Cu₅Cd₂Ca₃Te₁₀ (Pm) was studied in ML-HSE, where its estimated band gap equals 0.00 eV.
single-layer WSi₂N₄ contacted by NbN(100) was studied in ML-r²SCAN+rVV10 with HSE06 band edges (remark: this method failed a lab check), where its electron barrier equals 0.07 eV.
amorphous Ga₃₂.₆Si₆.₂O₆₁.₂ was studied in an ML model of a learned potential, where its density equals 3.90 g/cm³.
Within ML-r²SCAN, CaSr₂P₂ (Cmc2₁) (at 300 K) is found to have an isotopically pure lattice thermal conductivity of 1.98 W/(m K).
Zr₂Lu₂O₇ (P4₃2₁2) was studied in ML-DD-r²SCANH with spin-orbit coupling, where its estimated band gap equals 6.77 eV.
Within ML-r²SCAN+rVV10, TlAl₃Rb₂K₂Cl₁₄ (P3̄m1) is found to have a hole mass of 6.4 m_e.
amorphous S56Zn30Sc14 oxynitride with 30% N was studied in ML-r²SCAN (remark: a learned potential made the glass), where its formation energy equals -1.85 eV/atom.
Within ML-r²SCAN, ZrTi₃GeSi₄ (I4̄2m) is found to have a formation energy of -0.69 eV/atom.